formula & symmetry & system & functional & remark & result \\
\hline
Ti5Si7 & C2/m, no. 12 & (10-1) surface & ML-r2SCAN meta-GGA & - & work function 4.25 eV \\
V12PtAl3 & Pmmm & (010) surface & ML-r2SCAN meta-GGA & - & work function 4.14 eV \\
Mg13Al14 & Im-3m, no. 229 & - & ML-r2SCAN meta-GGA & - & plasma frequency 5.92 eV \\
Al2(HfO2)Hf & P-4m2, no. 115 & - & ML-r2SCAN meta-GGA & - & predicted band gap 0.00 eV \\
Gd2V3Bi2O9 & P4/mbm, no. 127 & - & ML-r2SCAN meta-GGA & - & predicted band gap 0.00 eV \\
AlTeI & Pnma, no. 62 & N on the Te site & an ML model of the study of a defect (r²SCAN+rVV10, against HSE06's band edges) & further charges may be stable & defect's formation energy in mid-gap, under the growth that favours it 1.78 eV \\
amorphous Mg58Si22Y11B9 oxynitride with 30% N & - & - & ML-r²SCAN+rVV10 & a learned potential made the glass & Young's modulus 121 GPa \\
K3BAs2 & C2/c, no. 15 & Si on the B site & ML-HSE06 hybrid DFT & further charges may be stable & transition level above valence band (+1/0) 0.51 eV \\
AcPdY & P-62m & (11-21) surface & ML-RPBE & - & adsorption energy of CO by RPBE -1.93 eV \\
MgY4N5 & I4/m & (100) surface & ML-r2SCAN meta-GGA & - & work function 3.75 eV \\
CaCdS2 & C2/m, no. 12 & - & ML-r2SCAN meta-GGA & - & mean lattice thermal conductivity with one isotope of each element at 300 K by the Boltzmann equation in r2SCAN 2.43 W/(m K) \\
film of Pt2Te3 on Si(110) & - & - & ML-r²SCAN with HSE06 band edges & this method failed a lab check & electron barrier 0.65 eV \\
LiTl3Bi & C2/m & (021) surface & ML-r²SCAN+rVV10 & - & work function 3.68 eV \\
RuIrGaAl & F-43m, no. 216 & - & ML-r2SCAN meta-GGA & - & shear modulus 126 GPa \\
Ca4As2O & I4/mmm, no. 139 & - & ML-r²SCANh & - & static permittivity 24.6 \\
film of CuZn on Si(111) & - & - & ML-r²SCAN with HSE06 band edges & this method failed a lab check & electron barrier 0.63 eV \\
KSr3Ti2Tc2O12 & P-6m2, no. 187 & - & ML-r2SCAN meta-GGA & - & predicted band gap 0.00 eV \\
MgCo & Cmcm, no. 63 & (010) surface & ML-r2SCAN meta-GGA & - & work function 3.50 eV \\
La2Ge3 & P-4m2 & (112) surface & ML-r2SCAN meta-GGA & - & surface energy 0.76 J/m2 \\
FeCrMoO6 & P21/c, no. 14 & - & ML-r²SCAN+U & - & energy of formation -1.97 eV/atom \\
Ba2Mg3O5 & Pmmn, no. 59 & - & ML-r2SCAN meta-GGA & - & static permittivity 15.6 \\
Ca2MnReO6 & P4mm, no. 99 & (001) surface & ML-RPBE & - & adsorption energy of Cl by RPBE -1.69 eV \\
Ti11H16N4O2S & P-1, no. 2 & - & ML-r²SCAN+rVV10 & - & predicted band gap 0.00 eV \\
LuMgHgAuN4 & P2/m, no. 10 & - & ML-HSEsol & - & electronic permittivity 7.05 \\
SrMg2Ni9 & P4/mbm, no. 127 & - & ML-r2SCAN meta-GGA & - & predicted band gap 0.00 eV \\
Er3Ga5O12 garnet & - & - & ML-r2SCAN meta-GGA & without LO-TO splitting & top optical phonon 757 cm-1 \\
Hf4Zr3N & R-3m, no. 166 & (01-12) surface & ML-r2SCAN meta-GGA & - & surface energy 1.89 J/m2 \\
WPt on top of a-HfO2 & - & - & ML-r2SCAN meta-GGA & a learned potential made the glass & unrelaxed work of separation 2.35 J/m² \\
Ba2CaCu2MgO6 & P4/mmm & - & ML-r2SCAN meta-GGA & - & hole mass 0.56 m_e \\
film of PdSn4 on 4H-SiC(0001) & - & - & ML-r²SCAN with HSE06 band edges & this method failed a lab check & electron barrier 1.44 eV \\
La6Ru2Rh & C2/m, no. 12 & - & ML-r2SCAN meta-GGA & - & plasma frequency 2.82 eV \\
ordered AgInTe1.5S0.5 & C2, no. 5 & - & ML-r²SCAN+rVV10 & - & shear modulus 13.5 GPa \\